Rough figures, taken from calculations and perturbed at random.

Based on approximate PBE0, the (+/0) charge transition level above the VBM for C_O-C_O in polar orthorhombic HfO2 (Pca21) (remark: a level of C_O–C_O may be missing) is estimated at about 4.38 eV.
In the approximate r²SCAN description of Cu_Ga-As_Ga in zinc-blende GaAs (F-43m), the (+/0) charge transition level above the VBM is about 0.47 eV.
If approximate HSE is used for Si on Hf's site next to Y on Hf's site in monoclinic HfO2 (P21/c) (remark: the host may rearrange around Si_Hf–Y_Hf(+1)), the resulting (2+/+) charge transition level above the VBM is about 0.9 eV.
The table lists the approximate r²SCAN (2+/+) charge transition level above the VBM for C_i-Mg_C in diamond (C) (remark: Mg_C–C_i(+2) has rearranged away from the named sites; Mg_C–C_i(+1) has rearranged away from the named sites) as 1.85 eV.
For the (3+/+) charge transition level above the VBM for H_i-V_C in 4H-SiC, the approximate r²SCAN value is 0.22 eV.
Approximate r²SCAN predicts the (−/3−) charge transition level above the VBM for H_i-Ca_Hf in m-HfO2 to be 3.8 eV.
For N_O-Hf_Y in cubic Y2O3 (Ia-3), we find the approximate HSE (0/−) charge transition level above the VBM to be about 5.88 eV.
Going by approximate r²SCAN, the (0/−) charge transition level above the VBM for Sn_Si-Ga_Si in alpha-quartz SiO2 should be 0.86 eV.
Question: For V_In in bixbyite In2O3 (Ia-3) (remark: v_In(+2) can rearrange into a lower defect; the host may rearrange around v_In(+2); the host may rearrange around v_In(+1)), what is the (2+/+) charge transition level above the VBM in approximate PBE0? Answer: 1.0 eV.
Checked the approximate PBE0 (3+/2+) charge transition level above the VBM for V_Al-C_N in w-AlN (remark: C_N–v_Al(+3) can rearrange into a lower defect; C_N–v_Al(+3) may not be converged; C_N–v_Al(+2) can rearrange into a lower defect; C_N–v_Al(+2) may not be converged; C_N–v_Al can rearrange into a lower defect) and got about 1.46 eV.
